Rough figures, taken from calculations and perturbed at random

compound, symmetry, case, theory, remark, result
monoclinic Ga2O3, -, N_O-Sn_Ga pair, approximate HSE06, -, fixed-charge binding energy (q = +1) -0.1 eV
4H-SiC, -, "complex of a P_Si substitution and an extra, interstitial N atom", approximate HSE06, N_i can rearrange into a lower defect, reaction energy gain for P_Si(+1) + N_i(+1) → P_Si–N_i(+2) -0.28 eV
alpha-Al2O3, R-3c, substitutional Ca on the Al site and Si on the Al sublattice on neighbouring sites, approximate HSE06, -, "complex binding energy, Ca_Al(0) + Si_Al(+1) → Ca_Al–Si_Al(+1) 0.21 eV"
diamond cubic Si, Fd-3m, complex of a vacancy on the Si sublattice and Al occupying one Si site at nearest-neighbour separation, approximate HSE06, -, binding energy for E_F pinned at mid-gap 1.08 eV
hexagonal La2O3, -, Al_La-Zr_La complex, approximate HSE06, a level of Zr_La(0) may be missing, E_B (neutral) -0.1 eV
α-quartz SiO2, -, Al_Si-N_O pair, approximate HSE06, the host may rearrange around Al_Si–N_O(+2), stabilization energy of the pair in Al_Si(+1) + N_O(+1) → Al_Si–N_O(+2) 2.38 eV
fluorite CaF2, -, nearest-neighbor pair of a vacancy on the fluorine site and a vacancy on the calcium site, approximate HSE06, the host may rearrange around v_Ca(0), neutral binding energy 7.24 eV
zinc-blende GaAs, F-43m, O on the As sublattice directly beside a single Ga atom replacing As, approximate HSE06, -, binding energy of the 0 complex 0.67 eV
monoclinic ZrO2, -, Ti_Zr substitutional defect directly beside F at a site normally held by O, approximate HSE06, -, Fermi-level-dependent binding energy at mid-gap 0.41 eV
m-HfO2, -, Mg in place of one Hf atom paired with Ta replacing a Hf atom, approximate HSE06, the host may rearrange around Mg_Hf–Ta_Hf(+1), fixed-charge binding energy (q = +1) -0.07 eV
InGaZnO4, P2/m, "Sn_Ga-Zn_Ga pair, an ordered alloy", approximate HSE06, -, fixed-charge binding energy for Sn_Ga(+1) + Zn_Ga(0) → Sn_Ga–Zn_Ga(+1) 0.3 eV
rhombohedral LaAlO3, R-3c, interstitial H and a single Al vacancy on neighbouring sites, approximate HSE06, the host may rearrange around v_Al–H_i(0), charge-neutral pair binding energy 6.49 eV
zinc-blende InP, F-43m, C occupying one P site paired with one C atom in place of a host P atom at nearest-neighbour distance, approximate HSE06, the host may rearrange around C_P–C_P(0), neutral-state association energy 1.21 eV
diamond-cubic Ge, -, As on the Ge sublattice and substitutional Al on the Ge site side by side, approximate HSE06, -, binding energy when E_F lies at the conduction band's bottom 0.8 eV
zinc-blende CdTe, -, P on Te's site next to P on Te's site, approximate HSE06, -, binding energy (positive if they attract) (Fermi level at mid-gap) -0.18 eV
"Hf0.5Zr0.5O2 in hafnia's polar orthorhombic form, with Hf and Zr in alternate (001) planes", -, gallium substituting for hafnium paired with substitutional titanium on the hafnium sublattice, approximate HSE06, -, binding energy for Ga_Hf(-1) + Ti_Hf(-1) → Ga_Hf–Ti_Hf(-2) -0.2 eV